Machine-learning estimates, not calculations

CdTe (cadmium telluride), iodine at the tellurium position neighboring a potassium interstitial | ML-HSE06 | complex binding energy (energy cost of separating the pair) for E_F = E_v + E_g/2: -0.28 eV
baddeleyite-type hafnium oxide, sodium at the hafnium position neighboring tin at the hafnium position | estimated HSE06 | complex binding energy (energy cost of separating the pair) for (Na(Hf)-Sn(Hf))^{3-} formed from Na(Hf)^{3-} + Sn(Hf)^{0}: 0.18 eV
bixbyite indium oxide (Ia-3, #206), carbon at the oxygen position neighboring a sodium interstitial | ML-estimated HSE06 | complex binding energy (energy cost of separating the pair) for (C(O)-Na(i))^{3+} formed from C(O)^{2+} + Na(i)^{+}: -0.56 eV
alpha-quartz silica, selenium at the oxygen position neighboring a silicon vacancy defect | estimated HSE06 | complex binding energy (energy cost of separating the pair) for n-type limit, E_F = E_c: 1.77 eV
cubic Y2O3 (Ia-3), P on Y's site next to interstitial Li | ML-predicted HSE06 | complex binding energy (energy cost of separating the pair) for E_F = E_v + E_g/2: 0.16 eV
hexagonal lanthanum oxide (P-3m1, #164), silicon at the lanthanum position neighboring a chlorine interstitial | ML-predicted HSE06 | complex binding energy (energy cost of separating the pair) for (Si(La)-Cl(i))^{0} formed from Si(La)^{+} + Cl(i)^{-}: 1.07 eV
anatase (titanium dioxide), molybdenum at the titanium position neighboring zirconium at the titanium position | ML-estimated HSE06 | complex binding energy (energy cost of separating the pair) for (Mo(Ti)-Zr(Ti))^{2+} formed from Mo(Ti)^{2+} + Zr(Ti)^{0}: -0.01 eV
ceria (CeO2) (Fm-3m, #225), fluorine at the oxygen position neighboring a copper interstitial | surrogate HSE06 | complex binding energy (energy cost of separating the pair) for (F(O)-Cu(i))^{0} formed from F(O)^{+} + Cu(i)^{-}: 0.46 eV
cuprite cuprous oxide, beryllium interstitial neighboring a hydrogen interstitial | surrogate HSE06 | complex binding energy (energy cost of separating the pair) for (Be(i)-H(i))^{+} formed from Be(i)^{+} + H(i)^{0}: 1.2 eV
4H-silicon carbide, oxygen at the carbon position neighboring tin at the carbon position | ML-predicted HSE06 | complex binding energy (energy cost of separating the pair) for neutral pair from neutral constituents: 1.39 eV
ZnTe (F-43m), Si on Zn's site next to a vacancy of Te | ML-HSE06 | complex binding energy (energy cost of separating the pair) for (Si(Zn)-Vac(Te))^{2+} formed from Si(Zn)^{2+} + Vac(Te)^{0}: 0.51 eV
GaP (gallium phosphide), silver at the gallium position neighboring a nickel interstitial | ML-predicted HSE06 | complex binding energy (energy cost of separating the pair) for (Ag(Ga)-Ni(i))^{+} formed from Ag(Ga)^{0} + Ni(i)^{+}: 0.97 eV
θ-Al2O3 (C2/m), Be on Al's site next to Cd on Al's site | ML-HSE06 | complex binding energy (energy cost of separating the pair) for (Be(Al)-Cd(Al))^{2-} formed from Be(Al)^{-} + Cd(Al)^{-}: -0.4 eV
alpha-SnO (P4/nmm), Sc on Sn's site next to Ta on Sn's site | estimated HSE06 | complex binding energy (energy cost of separating the pair) for E_F = E_v + E_g/2: 0.34 eV
diamond cubic Si (Fd-3m), As on Si's site next to Be on Si's site | ML-HSE06 | complex binding energy (energy cost of separating the pair) for (As(Si)-Be(Si))^{-} formed from As(Si)^{+} + Be(Si)^{2-}: 1.12 eV
monoclinic InGaZnO4 (IGZO) (P2/m, #10), sodium at the zinc position neighboring a lithium interstitial, chemically ordered alloy | ML-estimated HSE06 | complex binding energy (energy cost of separating the pair) for n-type limit, E_F = E_c: 0.5 eV
beta-silicon nitride, gallium at the silicon position neighboring phosphorus at the silicon position | estimated HSE06 | complex binding energy (energy cost of separating the pair) for E_F = E_v + E_g/2: 0.75 eV
monoclinic HfZrO4 (HZO) (Pc, #7), gallium at the zirconium position neighboring silicon at the zirconium position, chemically ordered alloy | surrogate HSE06 | complex binding energy (energy cost of separating the pair) for neutral pair from neutral constituents: 0.79 eV
β-Ga2O3 (C2/m), Ge on Ga's site next to Ta on Ga's site | ML-estimated HSE06 | complex binding energy (energy cost of separating the pair) for (Ge(Ga)-Ta(Ga))^{3+} formed from Ge(Ga)^{+} + Ta(Ga)^{2+}: -0.62 eV
baddeleyite (zirconia), sulfur at the oxygen position neighboring interstitial oxygen | ML-estimated HSE06 | complex binding energy (energy cost of separating the pair) for (S(O)-O(i))^{0} formed from S(O)^{0} + O(i)^{0}: 1.53 eV
Ge (germanium), silver substitutional neighboring an oxygen substitutional | surrogate HSE06 | complex binding energy (energy cost of separating the pair) for p-type limit, E_F = E_v: 1.81 eV
HfSiO4 (I41/amd), Sc on Si's site next to interstitial Be | ML-estimated HSE06 | complex binding energy (energy cost of separating the pair) for (Sc(Si)-Be(i))^{-} formed from Sc(Si)^{-} + Be(i)^{0}: 0.39 eV
ZrSiO4 (I41/amd), Cu on Si's site next to Hf on Si's site | surrogate HSE06 | complex binding energy (energy cost of separating the pair) for (Cu(Si)-Hf(Si))^{2-} formed from Cu(Si)^{2-} + Hf(Si)^{0}: 0.2 eV
2H-tungsten diselenide (P63/mmc, #194), titanium at the tungsten position neighboring a manganese interstitial | ML-HSE06 | complex binding energy (energy cost of separating the pair) for neutral pair from neutral constituents: 3.2 eV